Machine-learning estimates, not calculations

formula & space group & case & functional & result \\
\hline
c-indium(III) oxide & - & substitutional Hf impurity at the In site neighboring a K interstitial defect & ML-HSE06 & binding energy (positive if they attract) (between neutral defects) -0.29 eV \\
β-Si3N4 & P63/m & Te on N's site next to interstitial C & ML-estimated HSE06 & binding energy (positive if they attract) (Fermi level at the conduction band's bottom) 0.5 eV \\
alpha-aluminum oxide & - & substitutional Lu impurity at the Al site neighboring a Cr interstitial defect & estimated HSE06 & binding energy (positive if they attract) (between neutral defects) 0.47 eV \\
monoclinic gallium(III) oxide & - & O vacancy defect neighboring a Ni interstitial defect & ML-estimated HSE06 & binding energy (positive if they attract) (v_O(0) + Ni_i(+2) → v_O–Ni_i(+2)) 0.77 eV \\